# Values estimated by a neural network (not first-principles results)

ML-DFT (r2SCAN) run on Mg1 Pd1 Ru1 Sb1 in P4/nmm finished: estimated E_g = 0.00 eV
ML-r2SCAN+rVV10 run on Pt (001) on a Mo-terminated Mo3Si (001) (A15 type) substrate (remark: this method failed a lab check) finished: separation work = 4.98 J/m²
ML-r2SCAN+U run on Al1 Be1 O4 Ti1 in Pnma (remark: without LO-TO splitting) finished: highest-frequency Γ mode without LO–TO splitting = 898 cm⁻¹
ML-r2SCAN with HSE06 band edges run on Cu1 S1 Te1 Y1 in P2_1/c, substitutional O impurity at the S site (O_S), under the most favorable growth conditions for the defect (remark: further charges may be stable) finished: formation energy for E_F in the middle of the band gap = 1.47 eV
ML-r2SCAN+rVV10 with HSE06 band edges run on Rb4 Sn2 Te7 in C2/c, H interstitial defect (H_i), under the most favorable growth conditions for the defect (remark: further charges may be stable) finished: formation energy for E_F in the middle of the band gap = 1.38 eV
ML-DFT (r2SCAN) run on AlZn3Sn4B6Pt12 in Pmm2 finished: G = 59 GPa
ML-DFT (r2SCAN) run on C2 Hf2 Pd1 Pt1 Sc2 Ti2 in P4mm finished: estimated E_g = 0.00 eV
ML-DD-RSH-CAM run on P2 Si1 in Pbam, substitutional O impurity at the P site (O_P) (remark: further charges may be stable) finished: acceptor ionization energy (-1/0) = 1.56 eV
ML-r2SCAN+rVV10 run on amorphous Ta-Nb-Ti-O (cation ratio Ta:Nb:Ti = 57:35:8) (remark: a learned potential made the glass) finished: E_form = -2.98 eV per atom
ML-DFT (r2SCAN) run on Hf2 La3 O21 Y3 Zr4 in Cc, temperature: 300 finished: direction-averaged phonon thermal conductivity of the isotopically pure crystal at 300 K from the Boltzmann transport equation with r2SCAN = 1.97 W/(m K)
ML-DFT (r2SCAN) run on Bi3 In3 O15 Sr1 Te2 in P2_1/m, 300 K finished: lattice thermal conductivity κ_l in the absence of isotopic disorder = 1.75 W/(m K)
ML-hybrid DFT (HSE06) run on Na4CdP2 in Cc, O on Cd's site (remark: further charges may be stable) finished: acceptor ionization energy (-1/0) = 0.87 eV
ML-DFT (r2SCAN) run on RhFe6Ga in P-6m2, (11-20) surface finished: work function φ = 4.11 eV
ML-r2SCAN with HSE06 band edges run on CdSe (0001) covered by PdCu (remark: this method failed a lab check) finished: Schottky barrier Φ_n = 0.02 eV
ML-DFT (r2SCAN) run on Zr5TlGa2 in I4/mcm finished: G = 55 GPa
ML-r2SCAN+rVV10 with HSE06 band edges run on Ba3SiO5 (112) (I4/mcm) on Cu3TaSe4 (100) (P-43m) finished: valence band discontinuity ΔE_v (positive if higher in Ba3SiO5) = 0.46 eV